compound; method; VBO (film relative to the substrate) [eV]
SrMg2N2 (10-11) [P-3m1] on a La2O2S (01-11) [P-3m1] substrate; ML-r²SCAN+rVV10 with HSE06 band edges; 1.61
LiNbO2 (0001) [P63/mmc] on a Bi2O2S (110) [Pnnm] substrate; ML-r²SCAN+rVV10 with HSE06 band edges; 1.71
Li2PdO2 (001) [Immm] on an Ar (111) [Fm-3m] substrate, fit 2; ML-r²SCAN+rVV10 with HSE06 band edges; 5.91
Sr2Si (100) [Pnma] on a NbO2 (100) [I41/a] substrate; ML-r²SCAN+rVV10 with HSE06 band edges; 0.91